Machine-learned estimates follow: all values approximate what the named method would give, and none is a calculation or measurement. Some random noise has been added.

Note on a single F interstitial attached to a vacancy with four Sb on neighbouring lattice sites in silicon: attachment energy (one extra neutral interstitial joining a neutral cluster, positive if bound) with ML-estimated HSE06 is 0.5 eV.
For the complex formed when an interstitial Ti atom joins a dopant-vacancy complex of composition S2V in germanium (remark: all defects neutral), we find the ML-estimated HSE06 incremental interstitial binding energy to be about 2.52 eV.
For Re at a site normally held by Si directly beside Pd substituting for Si in SiGe (F-43m), we find the ML-estimated HSE06 complex binding energy (sum of the two neutral formation energies minus that of the neutral pair) to be 0.6 eV.
Here the neutral-pair binding energy (positive when the pair is more stable than its separate neutral parts) for an extra Zr atom between lattice sites immediately neighbouring W substituting for Ge in germanium is given by ML-estimated HSE06 as 2.1 eV.
What does ML-estimated HSE06 give for the binding energy (cost of moving the two defects far apart, all species neutral) of Nb on a host lattice site immediately neighbouring an interstitial Cu atom in germanium? about 2.0 eV.
